## Br2CaO6 (space group C2/c), at 300 kelvin
ML-r2SCAN results
lattice thermal conductivity κ_l in the absence of isotopic disorder: 1.39 W/(m·K)

## Zr3PtP (space group Cmcm), (131) surface
ML-r2SCAN results
work function Φ: 3.80 eV

## Be3GeS5 (space group C222_1), vacancy on the S sublattice (V_S)
ML-r2SCAN+rVV10 with HSE06 band edges results
remark: further charges may be stable
E(0/1-) - E_VBM: 2.79 eV

## Sr-Rh-Al-Ga compound SrRhAlGa (space group R3m)
ML-r2SCAN results
intraband plasma frequency: 4.77 eV

## GaAs/Al0.3125Ga0.6875As0.625Sb0.375 interface on a (110) GaAs0.6875P0.3125 substrate
ML-HSE06+SOC results
remark: this method failed a lab check
hole barrier from GaAs into Al0.3125Ga0.6875As0.625Sb0.375: -0.45 eV

## Ir8Ge (space group I4/mmm), (301) surface
ML-r2SCAN results
work function Φ: 5.35 eV

## LiMgSn (space group P-6m2), (10-13) surface
ML-r2SCAN results
surface formation energy: 0.61 J m⁻²

## Na2Mg(SO3)2·2H2O (space group P-1)
ML-r2SCAN+rVV10 results
m_e*: 1.47 m_e

## neodymium iridium oxide Nd3IrO7 (space group P2_1/c)
ML-r2SCAN results
optical permittivity ε_opt: 6.29

## Zr-Rh-Pd compound Zr6RhPd (space group Pm-3), (2 1 1) surface plane
ML-r2SCAN results
surface formation energy: 1.78 J m⁻²

## Rh(001) on ZrO2(110) (polar orthorhombic hafnia structure)
ML-r2SCAN+rVV10 with HSE06 band edges results
electron injection barrier: 2.59 eV

## Hf9Ru4Se (space group P63/mmc), (10-12) surface
ML-r2SCAN results
work function Φ: 3.58 eV

## face-centered cubic Rh(110)/fcc Cu(110) junction, lattice match 2
ML-r2SCAN+rVV10 results
remark: this method failed a lab check
W_sep: 4.43 J m⁻²

## CCaCuF2O3 (space group P-1)
ML-r2SCAN results
remark: without LO-TO splitting
highest Γ-point phonon frequency: 1550 cm⁻¹

## Ca(001) on YAlO3(001) (orthorhombic perovskite structure)
ML-r2SCAN+rVV10 results
remark: this method failed a lab check
W_sep: 1.33 J m⁻²

## CrKP2S2Se5(1 3 -1) slab (space group C2), from the bulk band edges
ML-r2SCAN+rVV10 results
VBM depth below vacuum: 5.83 eV

## film of TmO0.91N0.39 on GaN
ML-r2SCAN with hybrid band edges results
remark: a learned potential made the glass; this method failed a lab check; 4f levels left out
electron barrier from GaN into Tm1O0.91N0.39: 0.89 eV

## Ag2Au8Ge (space group P4/mmm)
ML-r2SCAN results
K_0: 130 GPa

## potassium palladium fluoride KPdF3 (space group Pm-3m)
ML-r2SCAN+rVV10 results
remark: without LO-TO splitting
highest Γ-point phonon frequency: 446 cm⁻¹

## ordered Al0.5Ga0.5Sb (space group P-4m2)
ML-GW (G0W0 from HSE06) results
estimated band-gap energy: 1.20 eV

## K4NpO10Rb2U (space group Immm)
ML-r2SCAN+U results
remark: without LO-TO splitting
highest Γ-point phonon frequency: 773 cm⁻¹

## a-Si30.3Sc8.5O36.7N24.5
ML-r2SCAN results
remark: a learned potential made the glass
energy of formation per atom: -2.25 eV/atom

## Cu(001) on Ca-ended CaTiO3(010) (orthorhombic perovskite structure)
ML-r2SCAN+rVV10 results
remark: this method failed a lab check
W_sep: 0.98 J m⁻²

## interface between crystalline YZrN2 and HfO2, with 4.5 interfacial O atoms per nm²
ML-r2SCAN results
remark: a learned potential made the glass; this method failed a lab check
WF_eff: 4.03 eV